Estimated by a model fitted to DFT

Compound, Functional, Interface separation energy [J/m^2]
I4/mcm TiSb2 (101) on an I4_1/amd WB (112) substrate, ML-predicted r²SCAN+rVV10, 2.4